Estimates, from a fitted model

For each compound: ML-estimated fundamental gap [electronvolts]; ML-estimated bulk modulus B [GPa]
CdTl4Si2S7, 2.44 25.7
Li2Nb0.8As0.2F6 (#162), 4.20 46.1
Ca3Te2Se, 3.62 44.5
EuCo2O5, 1.14 148
Ba2LaAlO5, 5.37 98
Rb2ReH9, 5.51 14.6
Sr2Ni0.09Zn0.91TeO6, 4.09 142
Zn0.86Be0.14Se, 2.97 69
Al0.85Ga0.15As0.59Sb0.41, 1.57 67
Cr2MoSe5, 0.65 58
CsGdGeS4, 3.49 25.4
K2HfN2, 2.25 57
NaCu5Se3, 1.06 55
LiCN0.97As0.03, 5.74 12.3
EuTi4Bi4O15, 3.11 117
ZrPH4C5NO3, 3.45 21.0
RbGdZnSe3, 2.85 29.0
MnDy2CuO6, 1.41 174
LiGa0.85Cr0.15Te2, 1.28 29.5
Ge0.58TePb0.42, 0.47 33.1
CrCd2AgS4, 1.56 62
WRe0.001Se1.999, 1.53 51
Mg2.92Zn0.08B2N4, 4.11 111
SnH5CI2.15Cl0.85N2, 1.94 10.1
KDy2Ag3Te5, 1.22 37.7
KNiI3, 1.54 16.0
Na2Al2GeTe6, 1.50 18.3
Cu2.05Eu0.98Sn0.99S0.4Se3.6, 1.52 47.9
Sn0.1Ge0.9S, 1.51 34.1
La8Sb2Te15, 0.47 54
KPrRu3S8, 0.57 73
PbSn3Te3.96Se0.04, 0.07 39.9